Output of a DFT surrogate for real and hypothetical materials (not calculations)

ML-r2SCAN meta-GGA gives Y₄Si₃Ga₁₆ [P4/mmm] a bulk resistivity at room temperature of 30 μΩ cm.
ML-r2SCAN meta-GGA predicts that the Vac_Y⁰ defect in Y₅Ru₂Sn [I4/mcm] (μ_Y at the Y-rich limit) has a defect formation energy of 1.8 eV.
ML-r2SCAN meta-GGA predicts that Y₈Hf₆MgZr₂Ru₅ [P4/n] has a predicted Eg of 0.0 eV.
ML-r2SCAN+rVV10 gives the Cs₃SnTe₃(111̄) surface [C2/c] a surface formation energy of 0.3 J/m2.
ML-r2SCAN+rVV10 with HSE06 band edges predicts that P6/mmm ScB2(11-20) on Fd-3m ZnAl2S4(110) (remark: this method failed a lab check) has an electron injection barrier of 0.9 eV.
ML-r2SCAN meta-GGA predicts that Mo in dilute solid solution in fcc copper has an enthalpy of dissolution of the solute from its elemental form of 2.0 eV.
ML-r2SCAN meta-GGA gives SrBi₂F₈ [C2/m] a hole effective mass of 2.0 mₑ.
ML-r2SCAN meta-GGA gives the (100) surface of Co3Al4 [Pnma] a vacuum work function of 4.3 eV.
ML-r2SCAN meta-GGA gives the Mg₂GaAl₂(010) surface [Cmmm] a vacuum work function of 4.0 eV.
ML-r2SCAN meta-GGA predicts that Co3Pd5 [P4/mmm] (remark: without LO-TO splitting) has a maximum zone-center phonon frequency (no LO-TO splitting) of 246 cm-1.
ML-r2SCAN meta-GGA gives the Vac_Te⁰ defect in Sc₈CuGeTe₆ [I4̄3m] (μ_Te at the Te-rich limit) a defect formation energy of 3.9 eV.
ML-HSE06 hybrid DFT gives Ni₅Te₁₁Pd₃N [F4̄3m] a predicted Eg of 0.0 eV.